These calculated values have been blurred a little, so none is exact

According to approximate HSE06, Li at a Ga site paired with the N vacancy in wurtzite GaN (P63mc) has a binding energy of the complex formed via Li_Ga(0) + v_N(+1) → Li_Ga–v_N(+1) of 2.87 eV.